Estimated by a model fitted to DFT

Task: estimate the ML-HSE result for a magnesium–silicon defect pair (Mg_Si–Si_C) in 4H-carborundum in P6₃mc.
Answer: binding energy (positive if they attract) (Fermi level at the valence band's top) 3.01 eV

Q: What does surrogate HSE give for Ca on Mo's site next to interstitial C in 2H-MoS2 in P63/mmc?
A: The binding energy (positive if they attract) (between neutral defects) is 2.91 eV.

Q: What does ML-HSE give for Ga on Al's site next to Li on Al's site in θ-Al2O3 in C2/m?
A: The binding energy (positive if they attract) (Ga_Al(0) + Li_Al(-1) → Ga_Al–Li_Al(-1)) is -0.02 eV.

Q: What does ML-predicted HSE give for an indium–cobalt defect pair (In_Hf–Coᵢ) in baddeleyite-type hafnium(IV) oxide (remark: shallow levels aren't counted)?
A: The transition level below conduction band (0/-1) is 1.41 eV.

Task: estimate the ML-predicted HSE result for B on Ga's site next to Cl on O's site in β-Ga2O3 in C2/m (remark: shallow levels aren't counted).
Answer: transition level above valence band (+2/+1) 0.13 eV

Q: What does ML-predicted HSE give for an yttrium–cobalt defect pair (Y_B–Coᵢ) in hexagonal boron nitride (remark: shallow levels aren't counted)?
A: The transition level above valence band (0/-1) is 4.91 eV.

Task: estimate the ML-estimated HSE result for an antimony–nitrogen defect pair (Sb_Ga–Nᵢ) in gallium mononitride.
Answer: binding energy (positive if they attract) (Fermi level at mid-gap) 0.09 eV

Task: estimate the ML-estimated HSE result for a lanthanum–silicon defect pair (La_Al–Si_Al) in aluminium nitride.
Answer: binding energy (positive if they attract) (between neutral defects) 0.49 eV

Q: What does ML-predicted HSE give for a gallium–zinc defect pair (Ga_Hf–Zn_Hf) in monoclinic ordered Hf₀.₅Zr₀.₅O₂ in Pc (compositionally ordered alloy) (remark: shallow levels aren't counted)?
A: The transition level above valence band (+2/+1) is 0.36 eV.

Task: estimate the ML-predicted HSE result for a hafnium–rhenium defect pair (Hf_Zr–Re_Zr) in monoclinic zirconium(IV) oxide (remark: shallow levels aren't counted).
Answer: transition level below conduction band (+1/0) 1.51 eV

Q: What does ML-predicted HSE give for an antimony–iron defect pair (Sb_Si–Feᵢ) in elemental silicon (remark: shallow levels aren't counted)?
A: The transition level below conduction band (+2/+1) is 0.8 eV.

Task: estimate the surrogate HSE result for S migration by the vacancy mechanism in C in Fd-3m (diamond-cubic, on C's site, paired with a vacancy of C, charge -2).
Answer: migration barrier 7.7 eV